Compound, Symmetry, System, Method, Remark, Result
Sc2Ir2Sn, P4/mbm, -, ML-r2SCAN meta-GGA, -, enthalpy of formation -0.85 eV/atom
La₂CeNi₂Sn₅Hg₅, "Cmmm, No. 65", -, ML-r2SCAN meta-GGA, -, G-modulus 28.2 GPa
trirutile iron tellurate, -, -, ML-r2SCAN+U and HSE06, -, optical permittivity ε_opt 4.97
In0.0625Al0.5Ga0.4375As/In0.3125Al0.5Ga0.1875As on GaAs(001), -, -, ML-HSE06 + spin-orbit coupling, this method failed a lab check, conduction band lineup (In₀.₃₁₂₅Al₀.₅Ga₀.₁₈₇₅As measured from In₀.₀₆₂₅Al₀.₅Ga₀.₄₃₇₅As) -0.18 eV
AuBiO₂, "R-3m, No. 166", -, ML-r2SCAN meta-GGA, -, optical permittivity ε_opt 6.51
Hf₄Th₈Bi₉Te₃, "Pmmn, No. 59", "tellurium–hafnium anti-site defect pair, charge: 0", ML-r2SCAN+rVV10, -, energy required to interchange two atoms on nearby lattice sites 2.31 eV
MgHfN₂, "I4₁/amd, No. 141", (001) surface, ML-r2SCAN meta-GGA, -, valence band maximum below the vacuum level 4.19 eV
Ba₃Sc₃NbSi₂O₁₄, "P321, No. 150", (10-10) surface, ML-RPBE, -, ΔE_N (RPBE) 2.08 eV
RaIn₄Se₇, "Pbcn, No. 60", -, ML-HSE06+D3, -, predicted electronic band gap 2.06 eV
LaPd3 on AlGaN2(000-1), -, -, ML-r2SCAN with HSE06 band edges, this method failed a lab check, Schottky barrier height for electrons 2.72 eV
amorphous Al97Ti3 oxide, -, -, ML-r2SCAN meta-GGA, a learned potential made the glass, static relative permittivity ε_r 8.8
TiNbN2, P63/mmc, -, ML-r2SCAN meta-GGA, -, bulk elastic modulus 306 GPa
La4Sb3Cl, I4/mmm, -, ML-r2SCAN+rVV10, -, G-modulus 32.0 GPa
Hf (hafnium), "P6₃/mmc, No. 194", dilute-limit Zr incorporation, ML-r2SCAN meta-GGA, -, enthalpy of solution from the pure element 0.12 eV
Ca2Nb2O7, P21, "neutral Nb vacancy, Nb-rich", ML-r2SCAN meta-GGA, -, E_form 13.87 eV
Y₃BiO₃, "C2/m, No. 12", "bismuth–yttrium anti-site defect pair, charge: 0", ML-r2SCAN meta-GGA, -, energy required to interchange two atoms on nearby lattice sites 6.11 eV
HfTiAg₂Ga, "Amm2, No. 38", "migration of the Ag vacancy, path: the easiest", ML-r2SCAN on a learned potential's paths, -, migration barrier E_m 0.49 eV
La₇CO₁₀, "P-1, No. 2", "neutral La vacancy, La-rich", ML-r2SCAN meta-GGA, -, E_form 6.64 eV
WNi₄/AlAs (001), -, -, ML-r2SCAN meta-GGA, -, γ_int 0.92 J/m2
ZrRh₃/O-terminated diamond (001), -, -, ML-r2SCAN with HSE06 band edges, this method failed a lab check, Schottky barrier height for electrons 3.45 eV
Li₂CuVS₄, "I-42m, No. 121", -, ML-r2SCAN meta-GGA, -, enthalpy of formation -1.04 eV/atom
MgCrAlO₄, "P4₁22, No. 91", at 300 K, ML-r2SCAN meta-GGA, -, isotopically pure lattice thermal conductivity 42 W/(m K)
"ZnSSe (Se fraction 0.6875)/GaAsP (P fraction 0.25) heterostructure, strained to AlAs₀.₅₆₂₅P₀.₄₃₇₅ (001)", -, -, ML-HSE06 + spin-orbit coupling, this method failed a lab check, conduction band lineup (GaAs₀.₇₅P₀.₂₅ measured from ZnS₀.₃₁₂₅Se₀.₆₈₇₅) 0.10 eV
K3ScS3, P213, -, ML-r2SCAN and r2SCAN+rVV10, -, optical permittivity ε_opt 3.43
KPb₂P₅O₁₅, "Pc, No. 7", -, ML-r2SCAN meta-GGA, -, enthalpy of formation -2.26 eV/atom
CaAs₅, "P4/mmm, No. 123", -, ML-r2SCAN meta-GGA, -, plasma energy ħω_p 5.23 eV
Zn₂HfO₄, "R-3, No. 148", -, ML-r2SCAN meta-GGA, -, α_V/3 at 300 K 0.7 ×10⁻⁶ K⁻¹
Zr₁₉.₇Si₈.₇Hf₅O₆₆.₇ glass, -, -, ML-r2SCAN with HSE06's shift, a learned potential made the glass; this method failed a lab check, predicted optical band gap (Tauc) 5.34 eV
Yb/AlAs (110), -, -, ML-r2SCAN meta-GGA, -, γ_int -1.76 J/m2
Hf₃VCr₂ClO₁₄, "P-1, No. 2", -, ML-r2SCAN+rVV10, -, bulk elastic modulus 56 GPa
monolayer WSSe (S side down) on NiAl(110), -, -, ML-r2SCAN+rVV10, -, unrelaxed work of adhesion 0.65 J/m2
Sc₂TiCO₂, "P6₃/mmc, No. 194", -, ML-r2SCAN meta-GGA, -, G-modulus 136 GPa